| formula | symmetry | system | theory | ionisation energy [eV] |
|---|---|---|---|---|
| rhombohedral Sr₃Cr₂WO₉ | R3̄c | (011̄2) facet, from the bulk band edges | ML-r²SCAN+U | 4.57 |
| SrSnSe2 | R-3m | (01-12) surface, from the bulk band edges | ML-r2SCAN | 4.20 |
| monoclinic Si | C2/m | (1 0 1̄) facet, from the bulk band edges | ML-HSE06 | 5.24 |
| AgCoO2 | R-3m | (10-14) surface, from the bulk band edges | ML-HSE06 | 5.94 |
| monoclinic H₂SiO₃ | C2/m | (2 0 1) facet, from the bulk band edges | ML-HSE06 | 9.05 |
| trigonal BaSr₇Ge₄Se₁₆ | P3m1 | (101̄0) facet, from the bulk band edges | ML-r²SCAN+rVV10 | 4.85 |
| Ba6BiSb2P | P21/c | (001) surface, from the bulk band edges | ML-HSE06 | 3.00 |
| tetragonal Rb₂K₄CdP₂Te | P4/mmm | (1 1 0) facet, from the bulk band edges | ML-r2SCAN | 2.05 |
| monoclinic CrO₂F₂ | P2₁/c | (0 0 1) facet, from the bulk band edges | ML-HSE06 | 10.25 |
| monoclinic KOsONCl₅ | P2₁/m | (0 0 1) facet, from the bulk band edges | ML-HSE06 | 7.52 |
| Na2PdBr4 | P21/c | (001) surface, from the bulk band edges | ML-r2SCAN | 6.06 |
| BaLa2CoO5 | Pnma | (100) surface, from the bulk band edges | ML-HSE06 | 4.42 |
| orthorhombic Mg₂GaSbN₄ | Pmn2₁ | (0 1 0) facet, from the bulk band edges | ML-HSE06 | 5.60 |
| hexagonal KMgP | P6₃/mmc | (0001) facet, from the bulk band edges | ML-HSE06 | 1.75 |
| rhombohedral Zn₂FeRh₃O₈ | R3̄m | (0001) facet, from the bulk band edges | ML-r²SCAN+U | 4.47 |
| trigonal FeRhTeO₆ | P3̄1c | (112̄0) facet, from the bulk band edges | ML-HSE06 | 7.43 |